Formula	Functional	Remark	Energy of formation from the elements [eV atom⁻¹]
amorphous Zr-Nb-Hf-O (cation ratio Zr:Nb:Hf = 62:26:12)	ML-r2SCAN+rVV10	a learned potential made the glass	-3.4
amorphous lead-silver-selenium (60 at.% Pb, 4 at.% Ag and 36 at.% Se)	ML-r2SCAN+rVV10	a learned potential made the glass	-0.3
amorphous gallium-arsenic-antimony-selenium (12 at.% Ga, 12 at.% As, 10 at.% Sb and 66 at.% Se)	ML-r2SCAN+rVV10	a learned potential made the glass	-0.2
amorphous Al-Zn-Si-O (cation ratio Al:Zn:Si = 45:36:19)	ML-r2SCAN+rVV10	a learned potential made the glass	-2.7
amorphous (Si₀.₆₉Ge₀.₂₄Hf₀.₀₇)O₂	ML-r2SCAN+rVV10	a learned potential made the glass	-2.7
amorphous (Ge₀.₈₈Si₀.₁₂)O₂	ML-r2SCAN+rVV10	a learned potential made the glass	-1.9
amorphous Ta56Y36Al8 oxide	ML-r2SCAN+rVV10	a learned potential made the glass	-3.4
amorphous W-Si-O (cation ratio W:Si = 66:34)	ML-r2SCAN+rVV10	a learned potential made the glass	-2.4
amorphous silver-sulfur-oxygen (16 at.% Ag, 48 at.% S and 36 at.% O)	ML-r2SCAN+rVV10	a learned potential made the glass	-0.6
amorphous W-La-O (cation ratio W:La = 70:30)	ML-r2SCAN+rVV10	a learned potential made the glass	-2.7
amorphous In42Co39H14O5 at 1.671 g/cm³	ML-r2SCAN+rVV10	a learned potential made the glass	0.1
amorphous indium-tellurium-sulfur (48 at.% In, 18 at.% Te and 34 at.% S)	ML-r2SCAN+rVV10	a learned potential made the glass	-0.5
amorphous Si₀.₅₁₉C₀.₄₈₁:H (21 at.% H, mass density 2.379 g cm⁻³)	ML-r2SCAN+rVV10	a learned potential made the glass	0.1
amorphous Al₁₉Si₁₂.₅Zr₅.₃Hf₃.₆O₃₅.₇N₂₃.₈	ML-r2SCAN+rVV10	a learned potential made the glass	-2.4
amorphous cobalt-scandium-tantalum (78 at.% Co, 12 at.% Sc and 10 at.% Ta)	ML-DFT (r2SCAN)	a learned potential made the glass	0.0
amorphous Al-B-Ca-Si-O (cation ratio Al:B:Ca:Si = 47:28:16:9)	ML-r2SCAN+rVV10	a learned potential made the glass	-3.0